Please note that all values here are machine-learned estimates of the indicated method's results, not actual calculations or measurements. Some random noise has been added.

We report the ML-predicted r2SCAN meta-GGA relaxed separation energy per unit area for Zr(0001) deposited over B at a dose of 1.2e15 cm^-2 on Hf-terminated HfB2(0001) (aluminium diboride type) (remark: not checked against measurements) as about 5.3 J/m2.
Density functional theory with ML-predicted r2SCAN+rVV10 puts the relaxed separation energy per unit area for Cu2O(111) (cuprite type) covered first with 11.8 atoms of F per square nanometre and then with CuAu(101) (remark: this method failed a lab check: a work of adhesion's change between two substrates) at 1.52 J/m2.
ML-predicted r2SCAN meta-GGA energy of segregation (dopant at the optimal interface site minus dopant in the semiconductor) for Se at a site normally held by Si at the interface of SiGe(100) with an overlayer of LaGe (remark: an idealized interface): about -1.34 eV.
The ML-predicted HSE06 hybrid DFT binding energy (> 0 is attractive) for neutral pair from neutral constituents for substitutional In on the Si site complexed with substitutional La on the Si site (InSi–LaSi) in zinc blende Si0.5Ge0.5 (chemically ordered alloy) is 0.65 eV.
The ML-predicted HSE06 hybrid DFT functional places the binding energy (positive if they attract) (between neutral defects) for a vacancy of O next to interstitial Na in cubic Y2O3 (Ia-3) at 1.61 eV.
For reference, the ML-predicted r2SCAN meta-GGA interface segregation energy (lowest-energy interface site minus semiconductor bulk site) for substitutional S at the interface between ScGa2 (relaxed from COD 1523235) and Si(100) (remark: an idealized interface) is about -2.5 eV.
Entry for the Li-Mn pair (Li_{i}–Mn_{i}) in Si-I: ML-predicted HSE06 hybrid DFT binding energy (neutral pair from neutral constituents, positive if bound) = about 0.9 eV.
Result for an iron–nickel defect pair (Feᵢ–Niᵢ) in cubic yttrium sesquioxide, ML-predicted HSE06 hybrid DFT level, pair binding energy for neutral defects (energy released on pairing): about 1.25 eV.
For reference, the ML-predicted r2SCAN meta-GGA interfacial work of separation for an interface holding 9.4 atoms/nm² of Zr between K(110) and LaB6(111) (calcium hexaboride type) (remark: not checked against measurements) is about 0.6 J/m2.
Going by ML-predicted HSE06 hybrid DFT, the binding energy of the complex for neutral defects (positive = bound) for an Y dopant on a Zn site adjacent to an As dopant on a Zn site (Y(Zn)–As(Zn)) in ZnSe should be 0.5 eV.
The ML-predicted r2SCAN meta-GGA number for the segregation energy (energy change on moving the dopant from inside the semiconductor to its most stable interface site) of an interface between RuO2 (rutile type) and Si(110) containing C on the Si sublattice (remark: an idealized interface) is about -0.1 eV.
Modelling a pair made of a S interstitial defect and a Bi-for-O substitution in cubic Y₂O₃ (No. 206) with ML-predicted HSE06 hybrid DFT, one finds that the pair binding energy for neutral pair from neutral constituents (> 0 is attractive) is 1.94 eV.
Turning to substitutional Bi on the Mo site immediately neighbouring the Te vacancy in 1L-MoTe2, the ML-predicted HSE06 hybrid DFT neutral-pair binding energy amounts to 1.82 eV.
For the Al_Si substitutional defect located at the Si(100)/Os (hcp) boundary (remark: an idealized interface), we find the ML-predicted r2SCAN meta-GGA segregation energy (best interface site versus semiconductor bulk, negative values favour pile-up) to be about -2.01 eV.
Evaluating the association energy (energy cost of separating the pair) for neutral defects for a substitutional Li impurity at the Ge site next to the Cu interstitial (Li_Ge–Cu_i) in α-quartz germanium oxide (P3_121, trigonal) with ML-predicted HSE06 hybrid DFT gives about 6.53 eV.
When interstitial Fe bound to a cluster of three Zn substituted next to a vacancy in diamond-cubic Ge (Fd-3m) is treated with ML-predicted HSE06 hybrid DFT, the sequential binding energy (energy with which the preformed neutral cluster holds one further neutral interstitial) is about 1.50 eV.
The short answer is that the ML-predicted r2SCAN meta-GGA relaxed film-substrate work of separation for Co(0001)/YOF(0001) (rhombohedral oxyfluoride type) with a sheet density of 2.7e14 Cl atoms per cm² between film and substrate (remark: not checked against measurements) is 0.1 J/m2.
